ML estimates for known or invented materials.

ML-DFT (r2SCAN) run on La₃MoO₇ (space group C222₁), (011) slab finished: surface energy σ = 0.72 J/m2
ML-r2SCAN+rVV10 run on Mg2ZrZn9 (space group R-3m), (0001) surface finished: surface energy σ = 1.26 J/m2
ML-DFT (r2SCAN) run on In₇P₈Y (space group Ccce), (110) slab finished: surface energy σ = 0.61 J/m2
ML-DFT (r2SCAN) run on BeGe₂ (space group P6₃mc), (101̄0) slab finished: surface energy σ = 1.03 J/m2
ML-DFT (r2SCAN) run on Ba₃ClSe₄Tl (space group I4/mcm), (101) slab finished: surface energy σ = 0.39 J/m2
ML-DFT (r2SCAN) run on La₂Mg₁₇ (space group P222), (011) slab finished: surface energy σ = 0.82 J/m2
ML-DFT (r2SCAN) run on Zr3Rh2 (space group R-3), (10-11) surface finished: surface energy σ = 1.78 J/m2
ML-r2SCAN+rVV10 run on CaO₁₂Sr₃Ti₄ (space group Im3̄m), (112) slab finished: surface energy σ = 1.52 J/m2
ML-DFT (r2SCAN) run on Mg5Nb4O15 (space group I4/mmm), (114) surface finished: surface energy σ = 1.01 J/m2
ML-r2SCAN+rVV10 run on Li₂S₂Sb₂SeTe (space group P1̄), (100) slab finished: surface energy σ = 0.27 J/m2
ML-DFT (r2SCAN) run on CaCrF₄ (space group I4/mcm), (103) slab finished: surface energy σ = 0.62 J/m2
ML-DFT (r2SCAN) run on Cu₄MnPd (space group P4/mmm), (001) slab finished: surface energy σ = 1.66 J/m2
ML-DFT (r2SCAN) run on Dy₂₄Pt₉Y₄ (space group Amm2), (100) slab finished: surface energy σ = 1.06 J/m2
ML-DFT (r2SCAN) run on pentamagnesium digallide (space group C2/c), (201̄) slab finished: surface energy σ = 0.75 J/m2
ML-r2SCAN+rVV10 run on CSb₃Sc₅ (space group P6₃/mcm), (0001) slab finished: surface energy σ = 1.20 J/m2
ML-DFT (r2SCAN) run on BiAlO3 (space group R3c), (10-14) surface finished: surface energy σ = 1.22 J/m2